- lanthanum copper tin selenide (La₃CuSnSe₇) in P6₃, hexagonal, Co replacing Sn (CoSn): ML-r2SCAN+rVV10 with HSE06 band edges (remark: further charges may be stable) (0/-1) thermodynamic transition level above the valence band edge 0.42 eV
- strontium magnesium titanium nitride (SrMg₃TiN₄) in I4₁/a, tetragonal, Ga replacing Mg (GaMg): ML-r2SCAN with HSE06 band edges (remark: further charges may be stable) (0/-1) thermodynamic transition level above the valence band edge 3.23 eV
- Hf7ZrO16 in P1, Mn on Zr's site: ML-hybrid DFT (HSE06) (remark: further charges may be stable) (0/-1) thermodynamic transition level above the valence band edge 1.72 eV
- zinc nitride in Ia3̄, cubic, N self-interstitial (Nᵢ): ML-r2SCAN with HSE06 band edges (remark: further charges may be stable) (0/-1) thermodynamic transition level above the valence band edge 0.98 eV
- Sr₆CaZr(BO₃)₆ in R3̄, rhombohedral, N replacing O (NO): ML-hybrid DFT (HSE06) (remark: further charges may be stable) (0/-1) thermodynamic transition level above the valence band edge 2.22 eV
- HgTeS₃ in P3₁, trigonal, P replacing S (PS): ML-hybrid DFT (HSE06) (remark: further charges may be stable) (0/-1) thermodynamic transition level above the valence band edge 0.88 eV
- magnesium titanium palladium antimonide (MgTiPd₂Sb₂) in I4̄2d, tetragonal, vacancy on the Mg sublattice (VMg): ML-hybrid DFT (HSE06) (remark: further charges may be stable) (0/-1) thermodynamic transition level above the valence band edge 0.01 eV
- InAlSb2 in P-4m2, Mn on In's site: ML-r2SCAN+rVV10 with HSE06 band edges (remark: further charges may be stable) (0/-1) thermodynamic transition level above the valence band edge 0.14 eV
- AgAl₃As₂Te₂ in P4̄m2, tetragonal, Mg replacing Al (MgAl): ML-hybrid DFT (HSE06) (remark: further charges may be stable) (0/-1) thermodynamic transition level above the valence band edge 0.09 eV
- calcium magnesium scandium sulfide (CaMgSc₄S₈) in R3m, rhombohedral, Pr replacing Mg (PrMg): ML-r2SCAN+rVV10 with HSE06 band edges (remark: further charges may be stable; 4f levels left out) (0/-1) thermodynamic transition level above the valence band edge 2.94 eV
- AgLiHgSiS₄ in I4̄, tetragonal, vacancy on the Ag sublattice (VAg): ML-hybrid DFT (HSE06) (remark: further charges may be stable) (0/-1) thermodynamic transition level above the valence band edge 0.23 eV
- KNa₂YSi₆O₁₅ in Imma, orthorhombic, Ir replacing Y (IrY): ML-hybrid DFT (HSE06) (remark: further charges may be stable) (0/-1) thermodynamic transition level above the valence band edge 4.30 eV
- Ag₂BeSiO₄ in I4̄, tetragonal, vacancy on the Ag sublattice (VAg): ML-r2SCAN with HSE06 band edges (remark: further charges may be stable) (0/-1) thermodynamic transition level above the valence band edge 1.04 eV
- Sr3Sc2P4 in C2/c, Co on Sc's site: ML-hybrid DFT (HSE06) (remark: further charges may be stable) (0/-1) thermodynamic transition level above the valence band edge 0.51 eV
- B4COCl6 in Pnma, N on C's site: ML-hybrid DFT (HSE06) (remark: further charges may be stable) (0/-1) thermodynamic transition level above the valence band edge 3.70 eV
- HfW2O8 in P213, Nb on W's site: ML-DD-RSH-CAM (remark: further charges may be stable) (0/-1) thermodynamic transition level above the valence band edge 2.80 eV